Estimates from a network trained on simulations for known or invented materials (not simulated directly)

Q: What does ML-r2SCANh give for Li3YAs2 [P-3m1]?
A: The volume is 17 Å³ per atom.

Q: What does ML-DFT-r2SCAN give for Cd2KSbS4 [I4/m]?
A: The volume is 26 Å³ per atom.